Source of all values: a machine-learned model estimating the named method's output, not calculations or measurements. Some random noise has been added.

Based on estimated HSE06, the neutral-pair binding energy (positive when the pair is more stable than its separate neutral parts) for a single F atom replacing O directly beside the V_Cu defect in cuprite Cu2O is estimated at about 1.97 eV.
Applied to monolayer MoSe2 containing a single O adatom and a single Sn atom replacing Mo as nearest neighbours, estimated HSE06 gives the complex binding energy (sum of the two neutral formation energies minus that of the neutral pair) as 1.1 eV.
The neutral-state binding energy for W on the Al sublattice next to substitutional Sb on the O site in LaAlO3, according to estimated HSE06, is about 1.0 eV.
As for the nearest-neighbour pair of interstitial S and Cr occupying one Si site in zircon, ZrSiO4, the neutral complex binding energy with estimated HSE06 comes out at 1.8 eV.
Estimated HSE06 | a single Mo interstitial and Sn at a site normally held by W in adjacent positions in the bulk 2H-WS2 lattice | neutral-pair binding energy (positive when the pair is more stable than its separate neutral parts) | about 2.09 eV
Estimated HSE06 puts the neutral complex binding energy for an interstitial vanadium atom and the Se_As substitutional defect in adjacent positions in the AlAs lattice at 0.3 eV.
